Estimates for ideal, clean interfaces

niobium arsenide (101) [I4₁md]/PtAl(111) [P2₁3] stack by surrogate r2SCAN+rVV10 => separation work 3.01 J/m²
Fm-3m Al(100) on P6/mmm YB2(11-20) by surrogate r2SCAN+rVV10 => separation work 2.35 J/m²
Pnma SrZnO2(101) on Fm-3m PbTe(100) by surrogate r2SCAN+rVV10 => separation work 0.63 J/m²
molybdenum dioxide (1̄01) covered by Pt₃Sn(111) by surrogate r2SCAN+rVV10 (remark: this method has passed no lab check, and failed one on pairs that react) => ideal work of separation (W_sep) 1.21 J/m²
iridium oxide (100) [P4₂/mnm]/ScNiBi(110) [F4̄3m] stack by surrogate r2SCAN+rVV10 (remark: this method failed a lab check: work of separation) => separation work 3.56 J/m²
calcium orthostannate (010) [Pbam]/boron arsenide (111)B [F4̄3m] stack by surrogate r2SCAN+rVV10 => separation work 2.76 J/m²
magnesium fluoride (101) [P4₂/mnm]/sodium magnesium fluoride (001) [Pnma] stack by surrogate r2SCAN+rVV10 => separation work 0.73 J/m²
silver aluminum sulfide (101) [I4̄2d]/bismuth oxytelluride (103) [I4/mmm] stack by surrogate r2SCAN+rVV10 => separation work 0.78 J/m²
SrVO₃(110) covered by silver(111) by surrogate r2SCAN+rVV10 (remark: this method has passed no lab check, and failed one on pairs that react) => ideal work of separation (W_sep) 0.78 J/m²
Zr₂Se(100) [Pnnm]/gadolinium aluminate (100) [Pnma] stack by surrogate r2SCAN+rVV10 (remark: this method failed a lab check: work of separation) => separation work 1.28 J/m²
potassium niobate (100) [Amm2]/lead titanate (100) [Pm3̄m] stack by surrogate r2SCAN+rVV10 => separation work 1.09 J/m²
Pm-3m LaCd(110) on Pm-3m NdCd(100) by surrogate r2SCAN+rVV10 => separation work 1.82 J/m²
ruthenium dioxide (100) [P4₂/mnm]/TiIr₃(110) [Pm3̄m] stack by surrogate r2SCAN+rVV10 => separation work 3.37 J/m²
Zn(0001) on CaCO3(10−14) (calcite structure) by surrogate r2SCAN+rVV10 (remark: this method failed a lab check: a work of adhesion's change between two substrates) => ideal work of separation (W_sep) 0.41 J/m²
Pt3Sn(111) on NaTaO3(120) (orthorhombic perovskite structure) by surrogate r2SCAN+rVV10 (remark: this method failed a lab check: a work of adhesion's change between two substrates) => ideal work of separation (W_sep) 0.91 J/m²
V(110) on Sb2O3(100) (valentinite structure) by surrogate r2SCAN+rVV10 (remark: this method failed a lab check: a work of adhesion's change between two substrates) => ideal work of separation (W_sep) 1.06 J/m²
P-3m1 PdTe2(0001) on Pbcn Mo2C(101) by surrogate r2SCAN+rVV10 => separation work 2.58 J/m²
ZnO₂H₂(010) [P2₁2₁2₁]/alumina(0001) [R3̄c] stack by surrogate r2SCAN+rVV10 => separation work 2.09 J/m²
dimolybdenum carbide (111) [Pbcn]/molybdenum(110) [Im3̄m] stack by surrogate r2SCAN+rVV10 => separation work 4.83 J/m²
HfW₂(110) [Fd3̄m]/RbNdSe₂(101̄4) [R3̄m] stack by surrogate r2SCAN+rVV10 (remark: this method failed a lab check: work of separation) => separation work 1.7 J/m²
R-3m Sr2NBr(10-14) on F-43m CuI(110) by surrogate r2SCAN+rVV10 => separation work 0.8 J/m²
yttrium fluoride (001) covered by Pt₃Sn(111) by surrogate r2SCAN+rVV10 (remark: this method failed a lab check: a work of adhesion's change between two substrates) => ideal work of separation (W_sep) 0.63 J/m²
cobalt monoboride (001) [Pnma]/4H silicon carbide (101̄0) stack by surrogate r2SCAN+rVV10 (remark: this method failed a lab check: work of separation) => separation work 3.78 J/m²
P63/mmc CrSb(10-10) on P6422 TaSi2(0001) by surrogate r2SCAN+rVV10 => separation work 2.51 J/m²
Hf₃Ge₂(100) [P4/mbm]/rubidium fluoride (100) [Fm3̄m] stack by surrogate r2SCAN+rVV10 (remark: this method failed a lab check: work of separation) => separation work 0.93 J/m²
Pa-3 PdSb2(110) on Pm-3m HfRu(110) by surrogate r2SCAN+rVV10 => separation work 2.97 J/m²
O-terminated PtCoO₂(011̄1) covered by molybdenum(110) by surrogate r2SCAN+rVV10 (remark: this method has passed no lab check, and failed one on pairs that react) => ideal work of separation (W_sep) 3.81 J/m²
PrMg(100) [Pm3̄m]/Ta₂AlC(0001) [P6₃/mmc] stack by surrogate r2SCAN+rVV10 => separation work 3.01 J/m²
niobium(111) [Im3̄m]/gallium arsenide (111)A [F4̄3m] stack by surrogate r2SCAN+rVV10 (remark: this method failed a lab check: work of separation) => separation work 3.45 J/m²
Fm-3m Ni(111) on R-3m CuAlO2(01-12) by surrogate r2SCAN+rVV10 (remark: this method failed a lab check: work of separation) => separation work 1.51 J/m²
tantalum diboride (101̄1) [P6/mmm]/AgYTe₂(100) [P4̄2₁m] stack by surrogate r2SCAN+rVV10 (remark: this method failed a lab check: work of separation) => separation work 1.1 J/m²
lanthanum dihydride (110) [Fm3̄m]/lutetium nitride (100) [Fm3̄m] stack by surrogate r2SCAN+rVV10 (remark: this method failed a lab check: work of separation) => separation work 1.07 J/m²